Surrogate-model predictions

formula  functional  remark  separation work [J/m^2]
film of AlTi₄N₃(0001) on Ru₂B₃(101̄1)  ML-predicted r2SCAN+rVV10  -  5.9
Fm-3m Ni(111) on R3m NiS(10-11)  ML-predicted r2SCAN+rVV10  -  2.6
film of Rh₂P(111) on CaMg₂Sb₂(0001)  ML-predicted r2SCAN+rVV10  this method failed a lab check: work of separation  1.6
P63/mmc Re(0001) on F-43m InP(111)A  ML-predicted r2SCAN+rVV10  this method failed a lab check: work of separation  3.3